Task: estimate the ML-r2SCAN+rVV10 result for amorphous Ga–Y–Nb–O–N (38 at.% Ga, 4 at.% Y, 2.2 at.% Nb, 30.7 at.% O and 25.1 at.% N) (remark: a learned potential made the glass).
Answer: tensile modulus 131 GPa

Task: estimate the ML-r2SCAN+rVV10 result for Ga2TeSe4 (Cccm).
Answer: average electron effective mass 0.31 mₑ

Q: What does ML-r²SCAN give for RuAu in contact with HfO2 (remark: a learned potential made the glass)?
A: The work of separation W_sep without relaxation is 0.66 J m-2.

Task: estimate the ML-r²SCAN result for Ir3Re on amorphous SiO2 (remark: a learned potential made the glass; this method failed a lab check).
Answer: Φm,eff 4.76 eV

Q: What does ML-r²SCAN give for Y4NiZn3 (Pmm2, no. 25)?
A: The plasma frequency is 3.18 eV.

Q: What does ML-r²SCAN give for a neutral scandium vacancy (VSc) in Sc6Pd2Ag (Immm, no. 71) (Sc-rich)?
A: The defect formation energy is 1.81 eV.

Q: What does ML-GGA-PBEsol give for Ti4Ni5Al10 (I4/m, no. 87)?
A: The shear modulus G is 84 GPa.

Task: estimate the ML-r²SCAN result for a stack with a mixed oxide of niobium (75%) and beryllium (25%) between amorphous SiO2 and amorphous HfO2 (remark: a learned potential made the glass; this method failed a lab check; the HfO2 is largely crystalline).
Answer: threshold-voltage change (ΔVTH) -0.119 V

Task: estimate the ML-r²SCAN result for MnPt9Ge2 (P4/mmm, no. 123).
Answer: incompressibility 234 GPa

Q: What does ML-r2SCAN+rVV10 give for amorphous ZnGeSb (atomic ratio Zn:Ge:Sb = 86:10:4) (remark: a learned potential made the glass)?
A: The tensile modulus is 62 GPa.

Task: estimate the ML-HSE result for amorphous Sb14Si86 (remark: a learned potential made the glass).
Answer: estimated E_gap (excl. tail states) 1.83 eV

Q: What does ML-r²SCAN give for Be2MoO4 (Fd-3m, no. 227)?
A: The optical dielectric constant is 5.19.

Task: estimate the ML-r2SCAN+rVV10 with HSE06 band edges result for V on Tm's site in TlTmHfSe4 (P-1) (remark: further charges may be stable; 4f levels left out).
Answer: (+1/0) level relative to the valence band maximum 0.08 eV

Q: What does ML-r2SCAN with HSE06 band edges give for BePd on an AlN(10-10) substrate (remark: this method failed a lab check)?
A: The ΦBn is 2.87 eV.

Task: estimate the ML-r²SCAN result for Ba2Mg6Si3 (P-62m).
Answer: incompressibility 41.6 GPa

Q: What does ML-r²SCAN give for SrSnSi3O9 (P-6c2, no. 188)?
A: The high-frequency dielectric constant ε∞ (r2SCAN) is 2.72.

Task: estimate the ML-r2SCAN+rVV10 with HSE06 band edges result for the Zr(0001)/Nb2O5(110) interface.
Answer: ΦBn 0.30 eV

Q: What does ML-HSE give for RhTi2S4 (C2/m)?
A: The estimated band-gap energy is 0.00 eV.

Q: What does ML-r²SCAN give for silver containing dissolved zirconium at 850 kelvin?
A: The Gibbs free energy of grain boundary segregation is -0.13 eV.

Q: What does an ML model of a dielectric-dependent hybrid+SOC give for the β-(Al0.125Ga0.875)2O3–β-Ga2O3 heterointerface, pseudomorphic on β-Al0.75In0.5Ga0.75O3(−201) (remark: this method failed a lab check)?
A: The hole barrier from the first layer into the second layer is 0.00 eV.

Q: What does ML-HSE06+SOC give for In0.5Al0.0625Ga0.4375As/CdS0.8125Te0.1875 on InP(001) (remark: this method failed a lab check)?
A: The electron barrier from the first layer into the second layer is 0.01 eV.

Q: What does ML-r²SCAN give for the (10-10) surface of Y2PtAs2 (P31m, no. 157)?
A: The work function Φ is 3.82 eV.

Task: estimate the ML-r2SCAN+rVV10 result for La3ScS6 (P41, no. 76).
Answer: average electron effective mass 1.01 mₑ

Q: What does ML-r2SCAN with HSE06 band edges give for a nitrogen substitutional on oxygen (NO) in Al2MoO6 (P42/mnm, no. 136) (Δμ at the growth limit of lowest defect ΔHf) (remark: further charges may be stable)?
A: The formation energy ΔEf with the Fermi level at the center of the bandgap is 3.56 eV.